Q: What does ML-r²SCAN with HSE06 band edges give for the ScRh3/AlN(10-10) interface (remark: this method failed a lab check)?
A: The electron barrier is 2.80 eV.

Task: estimate the ML-r²SCAN with HSE06 band edges result for the Ga/c-BN(110) interface (remark: this method failed a lab check).
Answer: electron barrier 2.35 eV

Task: estimate the ML-r²SCAN with HSE06 band edges result for the ErH2/ZnSe(001) interface (remark: this method failed a lab check; 4f levels left out).
Answer: electron barrier 0.39 eV

Task: estimate the ML-r²SCAN with HSE06 band edges result for the Fe3Ga/Ga2AsP(001) interface (remark: this method failed a lab check).
Answer: electron barrier 1.01 eV

Q: What does ML-r²SCAN with HSE06 band edges give for V2Ga5 on AlSb(001) (remark: this method failed a lab check)?
A: The electron barrier is 1.02 eV.

Q: What does ML-r²SCAN with HSE06 band edges give for LaRu2 on β-Ga2O3(-201) (remark: this method failed a lab check)?
A: The electron barrier is -0.14 eV.

Q: What does ML-r²SCAN with HSE06 band edges give for the MoNi4/6H-SiC(000-1) interface (remark: this method failed a lab check)?
A: The electron barrier is 1.13 eV.

Q: What does ML-r²SCAN with HSE06 band edges give for NiP3 on GaSb(001) (remark: this method failed a lab check)?
A: The electron barrier is 0.36 eV.

Q: What does ML-r²SCAN with HSE06 band edges give for the Ti3Au/6H-SiC(0001) interface (remark: this method failed a lab check)?
A: The electron barrier is 0.76 eV.

Task: estimate the ML-r²SCAN with HSE06 band edges result for the α-FeSi2/GaAs(110) interface (remark: this method failed a lab check).
Answer: electron barrier 0.58 eV

Task: estimate the ML-r²SCAN with HSE06 band edges result for the LaC2/BP(110) interface (remark: this method failed a lab check).
Answer: electron barrier 1.28 eV

Task: estimate the ML-r²SCAN with HSE06 band edges result for the LaGa2/AlAs(110) interface (remark: this method failed a lab check).
Answer: electron barrier 0.75 eV